Properties predicted by machine learning (not simulated directly).

crystal & space group & case & method & remark & result \\
\hline
rhombohedral YOF(0001)/cubic C(111) interface & - & - & ML-r²SCAN+rVV10 with HSE06 band edges & - & barrier height for holes going from YOF to C -0.19 eV \\
TaTe$_{2}$ contact on O-terminated diamond(100) & - & - & ML-r2SCAN & - & interface energy -1.28 J/m² \\
NbH2 on AlGaN2(10-10) & - & - & ML-r²SCAN with HSE06 band edges & this method failed a lab check & electron barrier height 1.69 eV \\
B2 O6 S1 & #121 & - & ML-r²SCAN+rVV10 & - & estimated band gap 7.47 eV \\
TeHAuBr6 & Cm & - & ML-r²SCAN+rVV10 & - & m$_{h}$ 2.06 m_0 \\
amorphous Si82Ta18 oxynitride with 28% N & - & - & ML-r2SCAN & a learned potential made the glass & estimated E$_{g}$ (with band tails) 2.46 eV \\
rhombohedral Ca$_{2}$AsI(10$\bar{1}$4)/orthorhombic PdSe$_{2}$(001) interface & - & - & ML-r²SCAN+rVV10 with HSE06 band edges & - & barrier height for holes going from Ca$_{2}$AsI to PdSe$_{2}$ 0.09 eV \\
C$_{10}$H$_{18}$Mo$_{8}$O$_{14}$U & #2 & - & ML-r²SCAN+rVV10 & - & m$_{h}$ 10.2 m_0 \\
La4 P1 Sb2 Se1 & #10 & - & ML-r²SCAN+rVV10 & - & G 38.8 GPa \\
Lu2 O5 Zn2 & #160 & - & ML-HSE06 & - & formation energy per atom -2.64 eV atom⁻¹ \\
PuTi2Nb2Cu2Ni4 & P312 & (0001) surface & ML-RPBE & - & nitrogen adsorption energy calculated with the RPBE functional -1.57 eV \\
F6 In1 Rb1 Sn1 & #149 & - & ML-r2SCAN & - & ε$_{inf}$ 2.29 \\
amorphous Si$_{0.93}$La$_{0.07}$O$_{x}$ & - & - & ML-HSE06 & a learned potential made the glass & estimated E$_{g}$ (with band tails) 6.16 eV \\
Ti$_{3}$Pd$_{5}$ contact on CdS(000$\bar{1}$) & - & - & ML-r²SCAN with HSE06 band edges & this method failed a lab check & electron barrier height 0.40 eV \\
Be1 Cl6 Er1 Rb1 & #143 & - & ML-r²SCAN+rVV10 & - & m$_{h}$ 10.5 m_0 \\
O8 Ru1 S2 Tl1 & #148 & - & ML-HSE06 & - & ε$_{inf}$ 3.23 \\